Estimates, from a fitted model

# ML-estimated room-temperature thermal conductivity [W/(m K)]; ML-estimated atomic volume [Å³]; ML-estimated formation enthalpy [eV/at.]; ML-estimated bulk modulus [GPa]
B4 La1 O12 Y3 3.40 11.6 -3.4 150
Ag1 O2 Y1 6.7 16.4 -2.5 116
Bi3 Cs1 O5 1.01 20 -1.4 29.8
Zn0.61Sr0.39F2 2.30 13.8 -3.2 67
Br4 O1 W1 (I4, no. 79) 0.97 27 -1.0 15.9
Co1 Nb1 Si1 10.8 13.4 -0.70 220
Ag2Cd0.85Ba0.15GeSe4 0.410 26 -0.40 44.4
Ga2 Sb4 Sr3 (C2/c, no. 15) 1.41 31 -0.79 39.0
Sc1.38Yb0.62Si2O7 5.1 11.9 -3.5 162
Rb2ZnSi3Se8 (P212121) 0.73 28 -0.9 20.0
MgSn2Se5 1.09 26 -0.65 35.7
Er2 Eu2 In2 O21 Si6 4.02 12.7 -3.2 151
As1 Bi1 Se3 (Pnma, no. 62) 0.60 26 -0.21 35.2
ErCr4Al8 6.5 15.7 -0.25 110
Bi2 Ga1 Gd1 10.9 28 -0.58 59
Sn3P4 5.1 22 -0.15 47.1
SiH2C2O6 3.69 11.2 -1.6 19.7
As4 Dy1 K1 O17 Ta2 2.30 15.2 -2.3 49.8
As2 Fe1 S4 2.13 21 -0.31 31.1
Ag1 S5 Sc2 Tl3 0.72 23 -1.2 48.1
SrS3 1.80 23 -1.3 41.6
Te2Ni0.5Pd0.5 20.8 23 -0.27 59
In1 Pd1 Pr1 9.9 23 -0.8 81
Al0.85B0.15N 10.1 10.0 -1.5 213